Estimates for ideal, clean interfaces

Formula  Theory  Remark  Work of separation (WoS) [J m⁻²]
Pmmn RuB2(001) on I4/mmm Sr4P2O(001)  ML-predicted r2SCAN+rVV10  this method failed a lab check: work of separation  2.41